1. trigonal Mn₇In₂Cu₇Te₁₇ in P3̄m1, no. 164: ML-HSE06 predicted band gap 0.00 eV
2. BaZrO₃/BaₓSr₁₋ₓZrO₃ (x = 0.5) heterostructure, pseudomorphic on Sr₀.₅Pb₀.₅Zr₀.₂₅Hf₀.₇₅O₃(001): an ML model of a dielectric-dependent hybrid+SOC (remark: this method failed a lab check) electron barrier from the first layer into the second 0.19 eV
3. orthorhombic NaLi₂PS₄ in I222, no. 23: ML-HSE06 electronic permittivity 3.86
4. tetragonal Na₄GeMoS₇ in I4̄2m, no. 121, (001) surface plane: ML-r2SCAN+D4 ionization potential 5.80 eV
5. chalcopyrite magnesium germanium diarsenide, Si dopant on a Ge site: an ML model of the study of a defect (r2SCAN, against HSE06's band edges, with one trapped carrier's self-interaction removed) (remark: further charges may be stable) defect's formation energy in mid-gap, under the growth that favours it 0.10 eV
6. monoclinic Zr₂Se₃ in C2/m, no. 12: ML-r2SCAN shear modulus 43.3 GPa
7. Pa2Mn4Tl3CuSe12 in P21/m: ML-r2SCAN+rVV10 predicted band gap 0.15 eV
8. SrHfO₃/KNbO₃ heterostructure, pseudomorphic on YInO₃(001): an ML model of a dielectric-dependent hybrid+SOC (remark: this method failed a lab check) hole barrier from the first layer into the second -0.52 eV
9. NiAl2O5 in C2/m, Ti on Ni's site: ML-r2SCAN with HSE06 band edges (remark: further charges may be stable) transition level above valence band (+1/0) 0.81 eV
10. orthorhombic V₃NiIr₄ in Pmmm, no. 47: ML-r2SCAN predicted band gap 0.00 eV
11. triclinic HfSnON₂ in P1, no. 1: ML-r2SCAN predicted band gap 1.97 eV
12. LaSiAlMgOx glass (La:Si:Al:Mg = 44:28:18:10): ML-HSE06 (remark: a learned potential made the glass) predicted gap with tail states 5.48 eV
13. spinel V₃O₄, (100) surface plane: ML-r2SCAN+rVV10 work function 3.43 eV
14. HfB2 on GaAs(001): ML-r2SCAN interface energy 1.80 J/m²
15. orthorhombic ordered Ba₁.₂Sr₁.₈InP₃ in Pnma, no. 62: ML-r2SCAN bulk modulus 43.3 GPa
16. monoclinic Mg(H₂SO₄)₂(HSO₄)₂ in P2₁/c, no. 14: ML-HSE06 predicted band gap 8.14 eV
17. hexagonal ScAuGe in P6̄2m, no. 189, (202̄1) surface plane: ML-r2SCAN work function 4.21 eV
18. orthorhombic Mg₃N₂O₈ in Cmce, no. 64, nitrogen–magnesium anti-site defect pair, charge: 0: ML-r2SCAN energy to exchange two nearby atoms 5.89 eV
19. orthorhombic Hf₄Pd₃SeS₇ in Cmmm, no. 65: ML-optB86b-vdW predicted band gap 0.00 eV
20. cubic TiNH in F4̄3m, no. 216: ML-r2SCAN formation energy -1.07 eV/atom
21. Al2SiO5 in C2/c: ML-r2SCAN+rVV10 bulk modulus 241 GPa
22. Na2DyCl5 in Pnma, at 300 K: ML-r2SCAN+rVV10 isotopically pure lattice thermal conductivity 0.83 W/(m K)
23. VPt contact on AlSb (001): ML-r2SCAN with HSE06 band edges (remark: this method failed a lab check) electron barrier 1.08 eV
24. Tl2Sb3Te6 in R-3m: ML-r2SCAN+rVV10 shear modulus 14.5 GPa